compound, space group, functional, result
CaF4Sn, P4/nmm, ML-r2SCAN+rVV10 shifted to the HSE06 gap, Abbe number 22.4
FeO4Sb, I41md, ML-r2SCAN+U, Debye temperature of the mean phonon frequency 757 K